Machine-learning estimates, not calculations

compound & method & remark & result \\
\hline
P-3m1 Nd2O3(0001) on Fm-3m BaO(100) & ML-estimated r2SCAN+rVV10 & - & work of separation (WoS) 0.69 J/m² \\
I$\bar{4}$2d CuAlSe$_2$(101)/R3m GeTe(11$\bar{2}$0) & ML-estimated r2SCAN+rVV10 & - & work of separation (WoS) 0.62 J/m² \\
P$\bar{3}$m1 ThCu$_2$P$_2$(0001)/R$\bar{3}$m KDyS$_2$(0001) & ML-estimated r2SCAN+rVV10 & - & work of separation (WoS) 0.38 J/m² \\
Cmcm CaAg(010) on P4/mcc NbTe4(100) & ML-estimated r2SCAN+rVV10 & - & work of separation (WoS) 1.43 J/m² \\
Cmc2$_1$ MoP$_2$(010)/P$\bar{3}$m1 La$_2$O$_2$Se(01$\bar{1}$1) & ML-estimated r2SCAN+rVV10 & this method failed a lab check: work of separation & work of separation (WoS) 0.86 J/m² \\
Pm$\bar{3}$m CsPbBr$_3$(110)/I4/mmm Na$_2$HgO$_2$(001) & ML-estimated r2SCAN+rVV10 & - & work of separation (WoS) 0.2 J/m² \\
Pnma NiGe(011)/Pmn2$_1$ AgCd$_2$GaS$_4$(110) & ML-estimated r2SCAN+rVV10 & this method failed a lab check: work of separation & work of separation (WoS) 0.95 J/m² \\
P$\bar{3}$m1 Ta$_2$C(0001)/I4$_1$/amd Sn(110) & ML-estimated r2SCAN+rVV10 & - & work of separation (WoS) 3.26 J/m² \\
P63/mmc MnSb(10-10) on P-6m2 MoP(10-11) & ML-estimated r2SCAN+rVV10 & - & work of separation (WoS) 2.25 J/m² \\
P4$_1$32 Nb$_3$Al$_2$C(110)/R$\bar{3}$m SrZrN$_2$(10$\bar{1}$4) & ML-estimated r2SCAN+rVV10 & this method failed a lab check: work of separation & work of separation (WoS) 1.79 J/m² \\
P6$_3$mc CdSe(11$\bar{2}$0)/Pnma YF$_3$(101) & ML-estimated r2SCAN+rVV10 & - & work of separation (WoS) 0.37 J/m² \\
Fm$\bar{3}$m TbTe(100)/Fm$\bar{3}$m Ir(100) & ML-estimated r2SCAN+rVV10 & - & work of separation (WoS) 3.2 J/m² \\
Cr(110) bonded to rutile-type ZnF$_2$(100) & ML-estimated r2SCAN+rVV10 & this method has passed no lab check, and failed one on pairs that react & interfacial cleavage energy 2.07 J/m² \\
C2/m Sr$_2$Ru$_3$O$_{10}$(100)/Pm$\bar{3}$m PbTiO$_3$(110) & ML-estimated r2SCAN+rVV10 & this method failed a lab check: work of separation & work of separation (WoS) 1.08 J/m² \\
Cmcm HfTe5(010) on P63/mmc V2GaC(0001) & ML-estimated r2SCAN+rVV10 & - & work of separation (WoS) 2.23 J/m² \\
Fm$\bar{3}$m NbN(100)/Pnma TiSi(001) & ML-estimated r2SCAN+rVV10 & - & work of separation (WoS) 2.36 J/m² \\
Fm$\bar{3}$m Ir(111)/Pnma SrIn$_2$O$_4$(001) & ML-estimated r2SCAN+rVV10 & this method failed a lab check: work of separation & work of separation (WoS) 1.77 J/m² \\
Fm-3m DyH2(110) on I4/mmm TiH2(101) & ML-estimated r2SCAN+rVV10 & - & work of separation (WoS) 1.53 J/m² \\
Cmcm Hf3AlN(021) on Pm-3n W(100) & ML-estimated r2SCAN+rVV10 & - & work of separation (WoS) 5.24 J/m² \\
Cmcm Hf$_3$AlN(001)/R$\bar{3}$m Bi$_2$Te$_2$Se(0001) & ML-estimated r2SCAN+rVV10 & this method failed a lab check: work of separation & work of separation (WoS) 1.71 J/m² \\
P4/mmm MnAl(001)/Pm$\bar{3}$m LaPb$_3$(100) & ML-estimated r2SCAN+rVV10 & - & work of separation (WoS) 2 J/m² \\
P6$_3$/mmc Ti$_2$AlC(0001)/Pm$\bar{3}$m VIr$_3$(111) & ML-estimated r2SCAN+rVV10 & - & work of separation (WoS) 5.73 J/m² \\
Fm$\bar{3}$m Al(100)/Pm$\bar{3}$m YZn(111) & ML-estimated r2SCAN+rVV10 & - & work of separation (WoS) 2.4 J/m² \\
I4/mmm Hf$_3$Te$_2$(001)/P6$_3$/mmc V$_2$GaC(0001) & ML-estimated r2SCAN+rVV10 & - & work of separation (WoS) 2.08 J/m² \\
Ag(111) bonded to rock salt-type VC(110) & ML-estimated r2SCAN+rVV10 & this method has passed no lab check, and failed one on pairs that react & interfacial cleavage energy 2.49 J/m² \\
Pm$\bar{3}$m ZrRu(111)/Pnnm Pd$_2$B(010) & ML-estimated r2SCAN+rVV10 & - & work of separation (WoS) 3.92 J/m² \\
P6/mmm ScB$_2$(0001)/Pm$\bar{3}$m TiRu(111) & ML-estimated r2SCAN+rVV10 & - & work of separation (WoS) 5.31 J/m² \\
Cr(110) bonded to rutile-type IrO$_2$(100) & ML-estimated r2SCAN+rVV10 & this method has passed no lab check, and failed one on pairs that react & interfacial cleavage energy 4.79 J/m² \\
Fm$\bar{3}$m Na$_2$S(110)/Pn$\bar{3}$m Ag$_2$O(110) & ML-estimated r2SCAN+rVV10 & - & work of separation (WoS) 1.12 J/m² \\
Au(001) bonded to C40-type TaSi$_2$(11$\bar{2}$1) & ML-estimated r2SCAN+rVV10 & this method has passed no lab check, and failed one on pairs that react & interfacial cleavage energy 2.76 J/m² \\
P4/mmm FePt(001)/Cmcm HfSi$_2$(021) & ML-estimated r2SCAN+rVV10 & - & work of separation (WoS) 4.3 J/m² \\
R$\bar{3}$m Bi$_2$Te$_3$(0001)/Pmn2$_1$ Cu$_2$CdGeS$_4$(010) & ML-estimated r2SCAN+rVV10 & - & work of separation (WoS) 0.27 J/m² \\